Estimates for ideal, clean interfaces

| compound | functional | remark | work of separation [J/m²] |
|---|---|---|---|
| I4/mmm HfH2(101) on P4/mmm Sr2Nb5O9(001) | surrogate r2SCAN+rVV10 | - | 1.55 |
| Zr(0001) on LaAlO3(11−20) (rhombohedral perovskite structure) | surrogate r2SCAN+rVV10 | this method failed a lab check: a work of adhesion's change between two substrates | 2.29 |
| Fm-3m Na2O(110) on Fd-3m La2Hf2O7(110) | surrogate r2SCAN+rVV10 | - | 1.25 |
| Fm-3m Th(100) on Pnma Pt2Ge3(100) | surrogate r2SCAN+rVV10 | - | 3.6 |
| Fm-3m Rb2O(111) on Fm-3m ZrO2(111) | surrogate r2SCAN+rVV10 | - | 0.42 |
| CuAu (110) [P4/mmm] on a KTaO₃ (100) [Pm3̄m] substrate | surrogate r2SCAN+rVV10 | this method failed a lab check: work of separation | 0.53 |
| KPrO₂ (0001) [R3̄m] on a Cu₃AsS₄ (010) [Pmn2₁] substrate | surrogate r2SCAN+rVV10 | - | 0.54 |
| Fm-3m Au(100) on I-42m Ag2BaGeS4(001) | surrogate r2SCAN+rVV10 | this method failed a lab check: work of separation | 1.07 |
| PdGe (101) [Pnma] on an YZn (100) [Pm3̄m] substrate | surrogate r2SCAN+rVV10 | - | 3.12 |
| Ir₃Ge₇ (110) [Im3̄m] on an IrAs₃ (110) [Im3̄] substrate | surrogate r2SCAN+rVV10 | this method failed a lab check: work of separation | 2.33 |
| ScPt₃ (100) [Pm3̄m] on a Te₂SO₇ (010) [Pmn2₁] substrate | surrogate r2SCAN+rVV10 | this method failed a lab check: work of separation | 0.69 |
| Pm-3m ScAl3(110) on R-3 CrCl3(0001) | surrogate r2SCAN+rVV10 | this method failed a lab check: work of separation | 0.4 |
| BeSiN₂ (100) [Pna2₁] on a SiS₂ (100) [Ibam] substrate | surrogate r2SCAN+rVV10 | - | 0.38 |
| NbRu (101) [P4/mmm] on a SrHg (110) [Pm3̄m] substrate | surrogate r2SCAN+rVV10 | - | 2.2 |
| NiGe (001) [Pnma] on a HoHg (100) [Pm3̄m] substrate | surrogate r2SCAN+rVV10 | - | 3.18 |
| TaIr₃ (110) [Pm3̄m] on a La₂O₂S (0001) [P3̄m1] substrate | surrogate r2SCAN+rVV10 | this method failed a lab check: work of separation | 1.83 |
| Cu (111) deposited on MgO (110) (rock salt type) | surrogate r2SCAN+rVV10 | this method failed a lab check: a work of adhesion's change between two substrates | 1.59 |
| Fm-3m CoSi2(110) on Fm-3m K2O(111) | surrogate r2SCAN+rVV10 | this method failed a lab check: work of separation | 0.75 |
| Nb₃Au (110) [Pm3̄n] on a RbLaS₂ (101̄4) [R3̄m] substrate | surrogate r2SCAN+rVV10 | this method failed a lab check: work of separation | 1.29 |
| Pm-3m NbIr3(110) on Fm-3m Co2MnSn(100) | surrogate r2SCAN+rVV10 | - | 5.16 |
| TiW (100) [Fd3̄m] [bcc (100)] on a PtO₂ (110) [Pnnm] substrate | surrogate r2SCAN+rVV10 | this method failed a lab check: work of separation | 6.49 |
| HfC (100) [Fm3̄m] on a Pt (100) [Fm3̄m] substrate | surrogate r2SCAN+rVV10 | - | 4.07 |
| BaSnO₃ (110) [Pm3̄m] on a Sr₃BiN (110) [Pm3̄m] substrate | surrogate r2SCAN+rVV10 | - | 1.32 |
| P63/mmc CrSb(10-10) on Im-3m Nb(110) | surrogate r2SCAN+rVV10 | - | 2.87 |
| AgScSe₂ (101̄0) [P3̄m1] on a WSe₂ (0001) [P6₃/mmc] substrate | surrogate r2SCAN+rVV10 | - | 0.26 |
| Dy (0001) [P6₃/mmc] on a Cr₃C (011) [Pnma] substrate | surrogate r2SCAN+rVV10 | - | 3.74 |
| TiGe₂ (111) [Fddd] on a TaON (100) [P2₁/c] substrate | surrogate r2SCAN+rVV10 | this method failed a lab check: work of separation | 1.46 |
| MoSi₂ (001) [I4/mmm] on a Ti₄O₅ (100) [I4/m] substrate | surrogate r2SCAN+rVV10 | - | 2.7 |
| Pa (110) [I4/mmm] on a GaSe (0001) [P6̄m2] substrate | surrogate r2SCAN+rVV10 | this method failed a lab check: work of separation | 0.99 |
| Pt₂Si (100) [I4/mmm] on a NiB (111) [Cmcm] substrate | surrogate r2SCAN+rVV10 | - | 2.83 |
| Co₂Al₉ (101) [P2₁/c] on a Hf (0001) [P6₃/mmc] substrate | surrogate r2SCAN+rVV10 | - | 3.97 |
| CuAu₃ (100) [Pm3̄m] on a C (0001) [P6₃/mmc] substrate | surrogate r2SCAN+rVV10 | - | 0.45 |